All values below are estimates from a machine-learned model of what the named method would give, not calculations or measurements. Some random noise has been added.

Going by ML-predicted HSE06, the neutral-pair binding energy (positive when the pair is more stable than its separate neutral parts) for the Li_i defect with interstitial Au as its nearest neighbour in Si should be about 0.72 eV.
Based on ML-predicted HSE06, the neutral-pair binding energy for a complex of Al at a site normally held by Zn and a single C atom replacing Te at nearest-neighbour separation in ZnTe is estimated at 2.7 eV.
The ML-predicted HSE06 value of the association energy (energy released on pairing, with all species neutral) for Si2N2O (Cmc21) with As substituting for Si sitting right next to the Mn-on-Si substitution is 5.1 eV.
Our ML-predicted r2SCAN+rVV10 estimate of the relaxed interfacial work of separation for an overlayer of Ru(0001) on litharge-type PbO(001) with a sheet density of 1.2e15 S atoms per cm² at the buried interface (remark: this method failed a lab check: a work of adhesion's change between two substrates) is about 0.5 J/m2.
Within ML-predicted r2SCAN, the segregation energy for one Se atom in place of a host Ge atom at the junction of Mo3Ge and Ge(111) (remark: an idealized interface) comes to -3.5 eV.
Using ML-predicted r2SCAN, we find that the segregation energy (negative when the best interface site is more stable than a site inside the semiconductor) for substitutional Be on the Si site at an interface site in the Ti3Au/Si(001) stack (remark: an idealized interface) is about -2.28 eV.
The table lists the ML-predicted r2SCAN best-site segregation energy for Mg occupying one Si site at the interface between WGe2 (MoSi2 type) and Si(110) (remark: an idealized interface) as -2.42 eV.
